The numbers that follow are not calculations or measurements: all are machine-learned estimates of what the specified method would give. Some random noise has been added.

The binding energy of the added interstitial obtained with ML-estimated HSE06 for an interstitial Ni atom trapped by a complex of one vacancy and one Be on adjoining lattice sites in silicon (remark: all defects neutral) is 3.1 eV.
Within ML-estimated HSE06, the neutral-state binding energy for Li on the Zr sublattice with Cr at an interstitial site as its nearest neighbour in Hf0.5Zr0.5O2 in hafnia's polar orthorhombic form, with Hf and Zr in alternate (001) planes comes to 7.5 eV.
For S at an interstitial site at the interface that Si(001) forms with Au2Ga (relaxed from COD 1510410) (remark: an idealized interface), the interfacial segregation energy (energy at the preferred interface site, taking the semiconductor interior as zero) at the ML-estimated r2SCAN level of theory is -2.0 eV.
[ML-estimated HSE06] The association energy (energy released on pairing, with all species neutral) for substitutional Si on the Se site adjacent to a single Mn interstitial in bulk 2H-WSe2 is about 2.19 eV.
The interfacial work of separation for the interface between CuPd(110) and rutile-type RuO2(100) containing 4.1 atoms of O per square nanometre (remark: this method has passed no lab check, and failed one on pairs that react), according to ML-estimated r2SCAN+rVV10, is 1.9 J/m².
In the ML-estimated HSE06 description of Ga substituting for Ge as a nearest neighbour of Re occupying one Ge site in germanium, the pairing energy (isolated neutral defects minus neutral pair, positive if bound) is about -0.2 eV.
In ML-estimated r2SCAN, the segregation energy (dopant energy at the best interface site minus that inside the semiconductor) associated with an interstitial Ti atom located at the Ge(111)/Ru2Si boundary (remark: an idealized interface) is -3.35 eV.
Checked the ML-estimated r2SCAN+rVV10 work of separation (relaxed separated slabs minus the joined interface, per unit area, with the impurity on its preferred side) for Cu(111) on rutile-type TiO2(110) with 0.50 ML of C where the two meet (remark: this method failed a lab check: a work of adhesion's change between two substrates) and got 1.0 J/m2.
Density functional theory with ML-estimated r2SCAN puts the interface segregation energy (lowest-energy interface site minus semiconductor bulk site) for one Al atom in an interstitial position at the plane of contact between CoSi2 and SiGe(110) (remark: an idealized interface) at -2.21 eV.
The ML-estimated r2SCAN+rVV10 result for the separation energy per unit area (after relaxation, impurity kept on the side that minimizes the energy) of Ni(111) on fluorite-type BaF2(111) with 3.0e14 atoms/cm² of Si where the two meet (remark: this method failed a lab check: a work of adhesion's change between two substrates) is about 0.7 J/m2.
Density functional theory with ML-estimated HSE06 puts the neutral binding energy (referenced to the two isolated neutral defects, positive if pairing is favoured) for the P_O substitutional defect with Cr on the Hf sublattice as its nearest neighbour in polar orthorhombic HfO2 at 2.7 eV.
Method: ML-estimated HSE06; property: binding energy; structure: F occupying one O site and interstitial Pt in adjacent positions in the wurtzite BeO lattice (remark: all defects neutral); value: 1.6 eV.
The relaxed separation work (lower of the values for leaving the impurity on the film or on the substrate) for an interface holding Al at a dose of 7.0e14 cm^-2 between Cu3Au(111) and Al-ended Ti2AlN(0001) (211 MAX structure) (remark: this method has passed no lab check, and failed one on pairs that react), according to ML-estimated r2SCAN+rVV10, is 2.38 J/m2.
In ML-estimated HSE06, the defect-defect binding energy associated with the nearest-neighbour configuration of a single Br atom replacing O and Sb substituting for Cu in Cu2O (Pn-3m) (remark: all defects neutral) is about 1.34 eV.
Our ML-estimated r2SCAN estimate of the work of separation for the Cd(0001)/B-ended aluminium diboride-type HfB2(0001) stack with an amount of B equivalent to 1/4 ML between the layers (remark: not checked against measurements) is about 0.6 J/m².
